formula; symmetry; case; theory; energy of formation [eV]
Y2TaO4(AsO4); Amm2; neutral oxygen monovacancy, oxygen-rich environment; ML-r²SCAN; 2.4
AgMgRhF6; P-31c; neutral Mg vacancy, Mg-rich; ML-r²SCAN; 8.5
Cs4SrSi3Se9; R3; neutral selenium monovacancy, selenium-rich environment; ML-r2SCAN+rVV10; 2.3
La3Ag4Zn4; Immm; neutral La vacancy, La-rich; ML-r²SCAN; 2.8
LaVS4; P21/c; neutral sulfur monovacancy, sulfur-rich environment; ML-r²SCAN; 1.4
Mo5Ni3; P63/mcm; neutral molybdenum monovacancy, molybdenum-rich environment; ML-r²SCAN; 2.2
LaPd3; Pm-3m; neutral lanthanum monovacancy, lanthanum-rich environment; ML-r²SCAN; 4.7
TbRh4B4; P42/nmc; neutral Rh vacancy, Rh-rich; ML-r²SCAN; 2.2